Machine-learning estimates for materials that may not exist

In0.125Ga0.875As0.6875Sb0.3125/In0.25Al0.125Ga0.625As heterostructure on GaAs(001) / ML-HSE06 with spin–orbit coupling (remark: this method failed a lab check) / barrier height for electrons going from the first layer to the second layer: -0.08 eV
AlAs0.875Sb0.125/In0.3125Al0.5625Ga0.125As0.3125P0.6875 on In0.4375Al0.5625As(001) / ML-HSE06 with spin–orbit coupling (remark: this method failed a lab check) / barrier height for electrons going from the first layer to the second layer: -0.03 eV